- CoCu5Ni3Pt15 (Amm2): ML-r2SCAN plasma energy ħω_p 4.2 eV
- CoCu3Hf4 (Pmm2): ML-r2SCAN plasma energy ħω_p 2.7 eV
- AuCu2Si (Pmm2): ML-r2SCAN plasma energy ħω_p 6.8 eV
- Pt4Rh5Y (P4/mmm): ML-r2SCAN plasma energy ħω_p 5.3 eV
- Hf2Mn3Ni (R-3m): ML-r2SCAN plasma energy ħω_p 3.1 eV
- Pt2Sc2Si3 (Cmcm): ML-r2SCAN plasma energy ħω_p 2.4 eV
- Ni3S (Pmmn): ML-r2SCAN plasma energy ħω_p 3.2 eV
- Cu6GeBi3Pt10 (P63/mmc): ML-r2SCAN plasma energy ħω_p 3.6 eV
- Ga5Ru6Sc (Cmmm): ML-r2SCAN plasma energy ħω_p 4.9 eV
- Al2Ca6CuGa3Pd3 (F-43m): ML-r2SCAN plasma energy ħω_p 2.8 eV
- Au6GdIrNi3Sn2 (C2): ML-r2SCAN plasma energy ħω_p 3.4 eV
- Ge2Mo3Ni4Si2 (Immm): ML-r2SCAN plasma energy ħω_p 1.9 eV
- AgAu4Ga4Sn2Sr3 (Pm): ML-r2SCAN plasma energy ħω_p 4.4 eV
- Al3MnRu2Ti3 (P-62m): ML-r2SCAN plasma energy ħω_p 2.3 eV
- CsS2U (R-3m): ML-r²SCAN+rVV10 plasma energy ħω_p 1.1 eV
- IrNi6 (P-1): ML-r2SCAN plasma energy ħω_p 4.6 eV
- GaSrZn2 (Fm-3m): ML-r2SCAN plasma energy ħω_p 6.5 eV
- ZrV18Ga16 (P63mc): ML-r2SCAN plasma energy ħω_p 1.4 eV
- N4OY5 (I4): ML-r2SCAN plasma energy ħω_p 4.1 eV
- BiLi3Te (P4/nmm): ML-r²SCAN+rVV10 plasma energy ħω_p 5.3 eV
- Co13Ga9 (C2/m): ML-r2SCAN plasma energy ħω_p 3.3 eV
- Na2LiMgB6C6 (R3): ML-r2SCAN plasma energy ħω_p 2.9 eV
- GeNiTh (P4/nmm): ML-r2SCAN plasma energy ħω_p 3.1 eV
- BaVSeS2 (Amm2): ML-r2SCAN plasma energy ħω_p 1.4 eV